{"compound": "amorphous Ge3Te64Se33", "method": "ML-r2SCAN with HSE06's shift", "remark": "a learned potential made the glass; this method failed a lab check", "estimated Eg (Tauc) [eV]": 0.62}
{"compound": "amorphous Ge14Ag86", "method": "ML-r2SCAN with HSE06's shift", "remark": "a learned potential made the glass; this method failed a lab check", "estimated Eg (Tauc) [eV]": 1.91}
{"compound": "melt-quenched amorphous Ge–As–Te–Se (13 at.% Ge, 18 at.% As, 16 at.% Te and 53 at.% Se)", "method": "ML-r2SCAN with HSE06's shift", "remark": "a learned potential made the glass; this method failed a lab check", "estimated Eg (Tauc) [eV]": 1.34}
{"compound": "melt-quenched amorphous AlTeBaOx (Al:Te:Ba = 42:30:28)", "method": "ML-r2SCAN with HSE06's shift", "remark": "a learned potential made the glass; this method failed a lab check", "estimated Eg (Tauc) [eV]": 4.08}
{"compound": "melt-quenched amorphous LaZnOx (La:Zn = 92:8)", "method": "ML-r2SCAN with HSE06's shift", "remark": "a learned potential made the glass; this method failed a lab check", "estimated Eg (Tauc) [eV]": 4.73}
{"compound": "melt-quenched amorphous Ge–Te–Se (44 at.% Ge, 35 at.% Te and 21 at.% Se)", "method": "ML-r2SCAN with HSE06's shift", "remark": "a learned potential made the glass; this method failed a lab check", "estimated Eg (Tauc) [eV]": 0.54}
{"compound": "melt-quenched amorphous Ge–Si–Se (49 at.% Ge, 19 at.% Si and 32 at.% Se)", "method": "ML-r2SCAN with HSE06's shift", "remark": "a learned potential made the glass; this method failed a lab check", "estimated Eg (Tauc) [eV]": 0.82}
{"compound": "melt-quenched amorphous Ga–Sb–Te–S (16 at.% Ga, 40 at.% Sb, 39 at.% Te and 5 at.% S)", "method": "ML-r2SCAN with HSE06's shift", "remark": "a learned potential made the glass; this method failed a lab check", "estimated Eg (Tauc) [eV]": 0.55}
{"compound": "melt-quenched amorphous Al-Si-Sc-O-N (cation ratio Al:Si:Sc = 74:21:5, N/(N+O) = 0.15)", "method": "ML-r2SCAN with HSE06's shift", "remark": "a learned potential made the glass; this method failed a lab check", "estimated Eg (Tauc) [eV]": 5.38}
{"compound": "amorphous Zr66Y20La14 oxynitride with 28% N", "method": "ML-r2SCAN with HSE06's shift", "remark": "a learned potential made the glass; this method failed a lab check", "estimated Eg (Tauc) [eV]": 3.44}
{"compound": "melt-quenched amorphous LaSiOx (La:Si = 79:21)", "method": "ML-r2SCAN with HSE06's shift", "remark": "a learned potential made the glass; this method failed a lab check", "estimated Eg (Tauc) [eV]": 5.33}
{"compound": "melt-quenched amorphous TaInTiOx (Ta:In:Ti = 46:44:10)", "method": "ML-r2SCAN with HSE06's shift", "remark": "a learned potential made the glass; this method failed a lab check", "estimated Eg (Tauc) [eV]": 4.22}